Crystal, Symmetry, System, Theory, Remark, Result
ML WSe2/Ni(111), -, -, ML-r²SCAN+rVV10 with HSE06 band edges, this method failed a lab check, barrier height ΦBn 0.83 eV
Cd(0001) on a Ca-terminated CaSnO3(010) substrate, -, -, ML-r²SCAN+rVV10, this method failed a lab check, ideal work of separation (W_sep) 0.66 J/m^2
rhombohedral potassium yttrium double sulfate(10-17) slab, R-3, from the bulk band edges, ML-hybrid DFT (HSE06), -, ionization potential 8.96 eV
triclinic Br10FeFr4I12La7Sc2, P-1, -, ML-r²SCAN+rVV10, -, shear modulus 8.3 GPa
tetragonal BiCd2F8Na, I4/mmm, -, ML-DFT (r2SCAN), -, high-frequency dielectric constant 2.69
rhombohedral BeMgSSe, R3m, temperature: 300 K, ML-r²SCAN+rVV10, -, phonon thermal conductivity of the isotopically pure crystal 34 W/mK
SiGeB2N4, P3m1, -, "ML-HSE06, on the structure from r²SCAN", -, high-frequency dielectric constant (HSE06) 4.77
rhombohedral MoNi3Zr2, R-3m, -, ML-DFT (PBEsol), -, bulk modulus B 190 GPa
Cd0.75Zn0.25Se/MgTe heterostructure on a (001) Zn0.25Cd0.75Se substrate, -, -, ML-HSE06 with spin–orbit coupling, this method failed a lab check, conduction band offset Ec(second layer) − Ec(first layer) 1.47 eV
monoclinic Rb2S6UY2, C2/m, -, ML-r²SCAN and r²SCAN+rVV10, -, total (electronic + ionic) dielectric constant 10.1
P-3m1 ZrS2(0001) on I4/mmm Bi2O2Se(103), -, -, ML-r²SCAN+rVV10 with HSE06 band edges, -, valence band offset Ev(film) − Ev(substrate) -0.94 eV
Pt3Sn(111) on CaO(110) (rock salt structure), -, -, ML-r²SCAN+rVV10 with HSE06 band edges, -, barrier height ΦBn 2.53 eV
a-(Ta2O5)0.46(Al2O3)0.153(ZnO)0.274(ZrO2)0.113, -, -, ML-r²SCAN with HSE06's shift, a learned potential made the glass; this method failed a lab check, predicted optical gap E_opt from Tauc extrapolation 4.81 eV
AuSr on top of amorphous HfO2, -, -, ML-DFT (r2SCAN), a learned potential made the glass, unrelaxed interfacial separation energy per unit area 2.04 J/m^2
Zn2HgLa2, C2221, (011) surface, ML-r²SCAN+rVV10, -, γ_surf 1.08 J/m^2
rhombohedral I4In3Te4Y3(0001) slab, R3m, -, ML-r²SCAN+rVV10, -, γ_surf 0.12 J/m^2
monoclinic AgBiO2, C2/m, -, ML-hybrid DFT (HSE06), -, predicted band gap Eg 2.42 eV
orthorhombic Ca3P3Sc, Pnma, Va_P center, ML-hybrid DFT (HSE06), further charges may be stable, charge-state transition level (+/0) referenced to the VBM 1.66 eV
tetragonal Al2InNb5, I4/mcm, -, ML-DFT (r2SCAN), -, predicted band gap Eg 0.00 eV
triclinic MoO7Rb2W, P-1, -, ML-hybrid DFT (HSE06), without LO-TO splitting, highest phonon wavenumber at q = 0 (without LO–TO splitting) 1001 cm⁻¹
monoclinic Ba2GaPSi, P2_1/m, Cd_Ba center, ML-r²SCAN+rVV10 with HSE06 band edges, further charges may be stable, charge-state transition level (0/-) referenced to the VBM 0.46 eV
monoclinic FeO7P2, C2, -, ML-r²SCAN+U, -, plasma frequency 1.08 eV
Tm5Si3C, P63/mcm, (0001) surface, ML-DFT (r2SCAN), -, γ_surf 1.26 J/m^2
orthorhombic GaInO3, Pna2_1, -, ML-DFT (r2SCAN), -, high-frequency dielectric constant 4.16